A fitted model's guesses for materials that may not exist (not calculations):

Calculations on ZnSe0.6875Te0.3125/Al0.4375Ga0.5625As0.625Sb0.375 on ZnSe(110) with ML-HSE06 with spin–orbit coupling (remark: this method failed a lab check) yield a VBO (ZnSe0.6875Te0.3125 − Al0.4375Ga0.5625As0.625Sb0.375) of -0.78 eV.
With ML-HSE06 with spin–orbit coupling, we obtain for the interface of Ga0.9375In0.0625As with In0.3125Al0.6875As0.4375P0.5625, pseudomorphic on GaAs(001) (remark: this method failed a lab check) a VBO (In0.0625Ga0.9375As − In0.3125Al0.6875As0.4375P0.5625) of 0.62 eV.
Calculations on the interface of GaSb with GaSb0.9375As0.0625, pseudomorphic on GaSb(001) with ML-HSE06 with spin–orbit coupling (remark: this method failed a lab check) yield a VBO (GaSb − GaAs0.0625Sb0.9375) of 0.01 eV.
With ML-HSE06 with spin–orbit coupling, we obtain for the interface of Zn0.875Mg0.125O with Zn0.75Cd0.25O, pseudomorphic on Cd0.1875Zn0.8125O(10−10) (remark: this method failed a lab check) a VBO (Mg0.125Zn0.875O − Cd0.25Zn0.75O) of -0.13 eV.
Calculations on the interface of In0.1875Al0.125Ga0.6875As with Ge0.875Si0.125, pseudomorphic on Si0.5Ge0.5(001) with ML-HSE06 with spin–orbit coupling (remark: this method failed a lab check) yield a VBO (In0.1875Al0.125Ga0.6875As − Si0.125Ge0.875) of -0.44 eV.
With ML-HSE06 with spin–orbit coupling, we obtain for GaAs0.875P0.125/Al0.4375Ga0.5625As0.25Sb0.75 on Ge(110) (remark: this method failed a lab check) a VBO (GaAs0.875P0.125 − Al0.4375Ga0.5625As0.25Sb0.75) of -0.83 eV.
Calculations on the interface of Cd0.625Zn0.375Se with Ga0.5In0.5As, pseudomorphic on In0.3125Ga0.6875As(001) with ML-HSE06 with spin–orbit coupling (remark: this method failed a lab check) yield a VBO (Zn0.375Cd0.625Se − In0.5Ga0.5As) of -0.80 eV.
With ML-HSE06 with spin–orbit coupling, we obtain for Ge/AlAs0.375P0.625 on GaAs(001) (remark: this method failed a lab check) a VBO (Ge − AlAs0.375P0.625) of 1.42 eV.